# Properties predicted by machine learning for real and hypothetical materials (not calculations)

When monoclinic Al2Au6Ge (C2/m, #12) is calculated with ML-r2SCAN, the estimated band gap is 0.00 eV.
When trigonal AlFe3Si2 (P-3m1, #164) is calculated with ML-r2SCAN, the plasma frequency is 4.47 eV.
When monoclinic CuGa6Gd8Mg (P21/m, #11) is calculated with ML-r2SCAN, the energy of formation is -0.54 eV/atom.
When melt-quenched amorphous Hf–C–H (3 at.% Hf, 61 at.% C and 36 at.% H, density 1.763 g/cm³) is calculated with ML-r2SCAN+rVV10 (remark: a learned potential made the glass), the Young's modulus is 104 GPa.
We ran ML-r2SCAN+rVV10 on the Ti (11-20)–1L ZrNCl interface and found that its unrelaxed work of separation is 1.60 J/m².
We ran ML-HSE06 on orthorhombic FO3SnTa (Pna21, #33) and found that its energy of formation is -2.50 eV/atom.
We ran ML-r2SCAN+rVV10 on bilayer LuI(ONa)2 (remark: this method failed a lab check) and found that its work of separation is 0.338 J/m².
We ran ML-r2SCAN on a film of Ni3Al on SiO2 (remark: a learned potential made the glass) and found that its unrelaxed work of separation is 0.72 J/m².
When cubic AgPdSb (F-43m, #216) is calculated with ML-r2SCAN, the plasma frequency is 7.21 eV.
We ran ML-r2SCAN on rhombohedral ordered Ba1.5Sr1.5Ho4O9 (R32, #155) (remark: without LO-TO splitting) and found that its top optical phonon is 633 cm-1.
We ran ML-r2SCAN with HSE06 band edges on the interface between ZrMo2 and N-terminated diamond (001) (remark: this method failed a lab check) and found that its electron barrier is 3.45 eV.
We ran ML-r2SCAN with hybrid band edges on Ti0.9Nb0.1O1.25N0.53 on a Ge substrate (remark: a learned potential made the glass; this method failed a lab check) and found that its electron barrier is 0.72 eV.
We ran ML-r2SCAN on triclinic CuGe4O12Y2 (P-1, #2) and found that its shear modulus is 41.8 GPa.
We ran ML-r2SCAN+rVV10 with HSE06 band edges on the 1T'-MoTe2 (001)/rock-salt LiF (100) interface (remark: this method failed a lab check) and found that its electron barrier is 5.58 eV.
When a (2-1-12) slab of trigonal Hf7O16Sr2 (P-31c, #163) is calculated with ML-r2SCAN, the ionization energy is 6.49 eV.
When rhombohedral O6Sc3Te (R-3, #148) is calculated with ML-HSE06, the estimated band gap is 1.89 eV.
When a (100) slab of orthorhombic NSc3Se3 (Pnma, #62) is calculated with ML-r2SCAN+D4, the ionization energy is 5.57 eV.
When a neutral oxygen vacancy (V_{O}) in cubic Mo2O4Zn (Fd-3m, #227) (in the oxygen-rich limit) is calculated with ML-r2SCAN, the defect formation energy is 4.86 eV.
We ran ML-HSE06 + SOC on SiGe (Ge content 34.375%)/SiGe (Ge content 75%) on a (110) ZnSe0.75Te0.25 substrate (remark: this method failed a lab check) and found that its hole barrier from the first layer into the second is -0.25 eV.
When amorphous Sn66Ta15Se19 is calculated with ML-r2SCAN+rVV10 (remark: a learned potential made the glass), the formation energy is 0.02 eV/atom.
We ran ML-r2SCAN on the interface between Ni4B3 and InGaP2 (001) and found that its interface energy is 1.04 J/m².
We ran ML-r2SCAN+rVV10 with HSE06 band edges on Ru (0001) in contact with SrO-terminated cubic perovskite-type SrTiO3 (001) and found that its electron barrier is 1.31 eV.
We ran ML-r2SCAN+rVV10 with HSE06 band edges on As on Ge's site in GeSiSe3 (C2/m) (in the growth that favours it most) (remark: further charges may be stable) and found that its formation energy with Fermi level in mid gap is 1.03 eV.
We ran ML-r2SCAN on orthorhombic Ga2RhSr (Pnma, #62) and found that its plasma frequency is 2.31 eV.
We ran ML-PBEsol + SOC on hexagonal RhScSn (P-62m, #189) and found that its phonon-limited resistivity at 300 K is 66 μΩ cm.
We ran ML-r2SCAN with HSE06 band edges on an oxygen-on-arsenic antisite (O_{As}) in hexagonal AsBO3Sr3 (P63/mmc, #194) (remark: further charges may be stable) and found that its transition level above valence band (0/-1) is 2.45 eV.
When melt-quenched amorphous Si0.61B0.29Zn0.06La0.04Ox is calculated with ML-r2SCAN with HSE06's shift (remark: a learned potential made the glass; this method failed a lab check), the estimated Tauc gap is 6.77 eV.
When Cd migration by the vacancy mechanism in CdTe (F-43m) (charge: 2, path: the easiest) is calculated with ML-r2SCAN on a learned potential's paths, the migration barrier is 0.94 eV.
When monolayer WS2 on Ta2Se is calculated with ML-r2SCAN+rVV10 with HSE06 band edges (remark: this method failed a lab check), the electron barrier is 0.25 eV.
We ran ML-r2SCAN with HSE06 band edges on the interface between AuSb2 and GaN (10-10) (remark: this method failed a lab check) and found that its electron barrier is 1.03 eV.
When ScVC2 (P4/mmm) is calculated with ML-r2SCAN, the phonon-limited resistivity at 300 K is 31.5 μΩ cm.
When CdSe/GaSb on InAs(110) is calculated with ML-HSE06 + SOC (remark: this method failed a lab check), the hole barrier from the first layer into the second is -1.50 eV.